Surrogate-model predictions

With ML-r2SCAN+rVV10, we obtain for Pm-3n Nb3Pt(100) on Pm-3n Mo3Ga(110) a work per unit area to separate the interface into two free surfaces of 5.16 J m-2.

With ML-r2SCAN+rVV10, we obtain for a DyNiSb (100)/NaI (110) junction a work per unit area to separate the interface into two free surfaces of 0.67 J m-2.

With ML-r2SCAN+rVV10, we obtain for Fm-3m SrF2(111) on I222 Ag2BaSnS4(010) a work per unit area to separate the interface into two free surfaces of 0.31 J m-2.

With ML-r2SCAN+rVV10, we obtain for a SrSnO<sub>3</sub> (001)/Na<sub>2</sub>Se (110) junction a work per unit area to separate the interface into two free surfaces of 0.96 J m-2.

Calculations on a TiSi<sub>2</sub> (021) [Cmcm]/Ca<sub>2</sub>AsI (0001) junction with ML-r2SCAN+rVV10 (remark: this method failed a lab check: work of separation) yield a work per unit area to separate the interface into two free surfaces of 0.26 J m-2.

Calculations on Fm-3m Cu(111) on Pbcm PbO(100) with ML-r2SCAN+rVV10 (remark: this method failed a lab check: work of separation) yield a work per unit area to separate the interface into two free surfaces of 0.78 J m-2.

With ML-r2SCAN+rVV10, we obtain for a TaN (10-10) [P-6m2]/PbS (110) junction (remark: this method failed a lab check: work of separation) a work per unit area to separate the interface into two free surfaces of 0.71 J m-2.

With ML-r2SCAN+rVV10, we obtain for P-4m2 AlInP2(100) [zincblende (110)] on I4/mcm TlInSe2(211) a work per unit area to separate the interface into two free surfaces of 0.62 J m-2.